{"formula": "LaNi2PN", "sg": "Cmcm", "xc": "ML-r²SCAN", "plasma frequency ωp [eV]": 3.17}
{"formula": "Y8CuAg2", "sg": "C2/m", "xc": "ML-r²SCAN", "estimated energy gap [eV]": 0.00}
{"formula": "rock-salt KI(100) grown on cubic ScPtSb(110)", "xc": "ML-r2SCAN+rVV10 with HSE06 band edges", "valence-band edge of KI above that of ScPtSb [eV]": -3.74}
{"formula": "BaCa16Ag3Pd4", "sg": "C2/m", "xc": "ML-r²SCAN", "bulk modulus K [GPa]": 24.8}
{"formula": "amorphous Sb46S42Bi12", "xc": "ML-r²SCAN", "remark": "a learned potential made the glass", "ε(0)": 29.2}
{"formula": "orthorhombic HoFeO3", "case": "neutral O monovacancy, oxygen chemical potential at its upper limit", "xc": "ML-r2SCANh", "E_f [eV]": 4.99}
{"formula": "CaMnSF6", "sg": "C222", "xc": "ML-r2SCAN+U+rVV10", "bulk modulus K [GPa]": 56}
{"formula": "Ge2TeS6", "sg": "P1", "xc": "ML-r²SCAN", "optical dielectric constant": 6.36}
{"formula": "ordered K0.5Li0.5SrOF2", "sg": "Cmc21", "xc": "ML-r2SCAN+rVV10", "electron band mass [m_e]": 1.03}
{"formula": "CaZnSi2O6(001) slab", "sg": "C2/c", "xc": "ML-RPBE", "RPBE ΔE_ads(*S) [eV]": 1.21}
{"formula": "ordered Mg0.25Zn0.75Te", "sg": "P-4m2", "xc": "ML-r2SCAN+rVV10", "shear modulus [GPa]": 20.6}
{"formula": "monolayer PbI2/Pd(100)", "xc": "ML-r2SCAN+rVV10", "energy per unit area to separate the interface into unrelaxed slabs [J m⁻²]": 1.61}
{"formula": "La6Ni2Al", "sg": "Immm", "case": "(031) surface", "xc": "ML-RPBE", "RPBE ΔE_ads(*N) [eV]": -2.13}
{"formula": "HfNi6Al6", "sg": "Immm", "xc": "ML-r²SCAN", "plasma frequency ωp [eV]": 3.37}
{"formula": "Sb3AuSe6", "sg": "Fm-3m", "xc": "ML-HSE06+D3", "estimated energy gap [eV]": 0.00}
{"formula": "a-Ga–Ge–As–Te–S (13 at.% Ga, 10 at.% Ge, 23 at.% As, 34 at.% Te and 20 at.% S)", "xc": "ML-r2SCAN+D3", "remark": "a learned potential made the glass", "estimated E_gap (excl. tail states) [eV]": 1.24}
{"formula": "CdSe0.5S0.5/In0.9375Al0.0625As0.4375Sb0.5625 heterojunction on a (001) InAs0.6875P0.3125 substrate", "xc": "ML-HSE06 with spin–orbit coupling", "remark": "this method failed a lab check", "conduction-band edge of In0.9375Al0.0625As0.4375Sb0.5625 above that of CdS0.5Se0.5 [eV]": 0.12}
{"formula": "a-Te–Se (29 at.% Te and 71 at.% Se)", "xc": "ML-r2SCAN+rVV10", "remark": "a learned potential made the glass", "mass density [g/cm^3]": 4.78}
{"formula": "Be3Al2Co4Pd3", "sg": "C2/m", "xc": "ML-r²SCAN", "shear modulus [GPa]": 93}
{"formula": "P63/mmc Ta2AlC(0001) on Fm-3m Be2C(111), fit 2", "xc": "ML-r2SCAN+rVV10 with HSE06 band edges", "remark": "this method failed a lab check", "Schottky barrier to the conduction band [eV]": 1.07}
{"formula": "KLaMo2O8", "sg": "P-3m1", "xc": "ML-r2SCAN and HSE06", "ε(0)": 8.0}
{"formula": "CoSi2Bi", "sg": "P21/c", "xc": "ML-r2SCAN+rVV10", "bulk modulus K [GPa]": 80}
{"formula": "cubic Fe(111)/orthorhombic Cu2GeTe3(101) junction", "xc": "ML-r2SCAN+rVV10", "remark": "this method failed a lab check", "W_sep [J m⁻²]": 2.57}
{"formula": "amorphous Fe–Co–Zr–Ga alloy (55 at.% Fe, 23 at.% Co, 17 at.% Zr and 5 at.% Ga)", "xc": "ML-r²SCAN", "remark": "a learned potential made the glass", "mass density [g/cm^3]": 7.70}